Machine-learning estimates, not calculations

{"compound": "cubic Ni₃Si(110)/monoclinic MoO₂(100) interface", "method": "ML-r2SCAN+rVV10", "work of separation [J/m2]": 2.22}
{"compound": "orthorhombic Cu₃Sn(001)/orthorhombic BaCO₃(001) interface", "method": "ML-r2SCAN+rVV10", "remark": "this method failed a lab check: work of separation", "work of separation [J/m2]": 0.47}